Estimated by a model fitted to DFT

When a N–Ca defect pair (N_i–Ca_Hf) in m-HfO2 is calculated with estimated DFT-HSE06 (remark: shallow levels aren't counted), the (-1/0) CTL below the CBM is 3.19 eV. We ran ML-estimated DFT-HSE06 on a Cl–Cl defect pair (Cl_i–Cl_C) in 4H-SiC (remark: shallow levels aren't counted) and found that its (+2/+4) CTL below the CBM is 2.56 eV. When a H–As defect pair (H_i–As_O) in zincite (ZnO) is calculated with ML-estimated DFT-HSE06, the pairing energy (energy cost of separating the pair) for neutral defects is 2.01 eV. We ran surrogate DFT-HSE06 on Mo on Ga's site next to P on Ga's site in β-Ga2O3 in C2/m and found that its pairing energy (energy cost of separating the pair) for Fermi energy at mid-gap is -0.51 eV. We ran ML-DFT-HSE06 on Ca on In's site next to Mn on In's site in bixbyite In2O3 in Ia-3 (remark: shallow levels aren't counted) and found that its (-1/0) CTL above the VBM is 1.95 eV. When W on Al's site next to a vacancy of O in alpha-Al2O3 in R-3c is calculated with ML-predicted DFT-HSE06 (remark: shallow levels aren't counted), the (+2/+3) CTL below the CBM is 5.54 eV. When vanadium in an interstitial position paired with a C atom occupying a N lattice site in 2H-AlN is calculated with ML-DFT-HSE06, the pairing energy (energy cost of separating the pair) for (C_N–vanadium_i)⁻¹ from C_N⁻¹ + vanadium_i⁰ is 0.46 eV. When a Fe–Ga defect pair (Fe_i–Ga_Si) in zinc-blende Si0.5Ge0.5 in F-43m (ordered alloy) is calculated with estimated DFT-HSE06, the pairing energy (energy cost of separating the pair) for Fermi energy at the valence band edge is 0.44 eV. When migration of the Re interstitial in zirconium oxide (ZrO2) in P21/c (monoclinic, charge state +2) is calculated with ML-estimated DFT-r2SCAN, the migration barrier is 3.01 eV. We ran ML-predicted DFT-HSE06 on a Mn–Cr defect pair (Mn_i–Cr_i) in Si-I and found that its pairing energy (energy cost of separating the pair) for Fermi energy at mid-gap is 0.55 eV. We ran ML-DFT-HSE06 on a Re–Cl defect pair (Re_Zn–Cl_Te) in cubic ZnTe and found that its pairing energy (energy cost of separating the pair) for (Cl_Te–Re_Zn)⁺² from Cl_Te⁺¹ + Re_Zn⁺¹ is -0.03 eV. We ran surrogate DFT-HSE06 on Fe on Be's site next to Zn on Be's site in wurtzite BeO in P63mc and found that its pairing energy (energy cost of separating the pair) for (Fe_Be–Zn_Be)⁻¹ from Fe_Be⁻¹ + Zn_Be⁰ is 0.36 eV. We ran estimated DFT-HSE06 on a N–W defect pair (N_i–W_Hf) in ordered Hf0.5Zr0.5O2 in Pc (ordered alloy) (remark: shallow levels aren't counted) and found that its (-1/0) CTL below the CBM is 1.66 eV. We ran ML-predicted DFT-HSE06 on a Zn–Si defect pair (Zn_La–Si_La) in hexagonal La2O3 in P-3m1 and found that its pairing energy (energy cost of separating the pair) for (Si_La–Zn_La)⁻² from Si_La⁻¹ + Zn_La⁻¹ is 0.47 eV. We ran ML-predicted DFT-HSE06 on Ga on F's site next to a vacancy of Ca in CaF2 in Fm-3m (remark: shallow levels aren't counted) and found that its (+2/+3) CTL below the CBM is 7.63 eV. When an O–Be defect pair (O_i–Be_Ge) in rutile GeO2 in P42/mnm is calculated with surrogate DFT-HSE06 (remark: shallow levels aren't counted), the (+1/+2) CTL above the VBM is 0.15 eV. When a Ta–P defect pair (Ta_Ga–P_As) in zinc-blende GaAs is calculated with ML-predicted DFT-HSE06, the pairing energy (energy cost of separating the pair) for Fermi energy at mid-gap is 0.07 eV. When a N–Ba defect pair (N_S–Ba_Zn) in zinc-blende ZnS in F-43m is calculated with estimated DFT-HSE06 (remark: shallow levels aren't counted), the (0/+1) CTL below the CBM is 3.13 eV. We ran ML-DFT-HSE06 on a H–C defect pair (H_i–C_O) in B1 MgO (remark: shallow levels aren't counted) and found that its (-1/0) CTL above the VBM is 3.22 eV. When a H–Sb defect pair (H_i–Sb_Ga) in wurtzite GaN is calculated with ML-predicted DFT-HSE06, the pairing energy (energy cost of separating the pair) for (Sb_Ga–H_i)⁺¹ from Sb_Ga⁺² + H_i⁻¹ is 1.56 eV. We ran ML-estimated DFT-HSE06 on vacancy-assisted diffusion of substitutional W on Ga sites in gallium antimonide (GaSb) in F-43m (zinc-blende, charge state -2) and found that its migration barrier is 2.06 eV. When a C–Al defect pair (C_O–Al_Ti) in anatase (TiO2) is calculated with ML-estimated DFT-HSE06, the pairing energy (energy cost of separating the pair) for (Al_Ti–C_O)⁺³ from Al_Ti⁻¹ + C_O⁺⁴ is 1.24 eV. When a Ca–Al defect pair (Ca_Ga–Al_Zn) in indium gallium zinc oxide (InGaZnO4) in P2/m (ordered alloy) is calculated with ML-estimated DFT-HSE06 (remark: shallow levels aren't counted), the (0/+1) CTL above the VBM is 0.22 eV. When migration of the Mn interstitial in YOF in R-3m (rhombohedral, charge state +1) is calculated with surrogate DFT-r2SCAN, the migration barrier is 2 eV.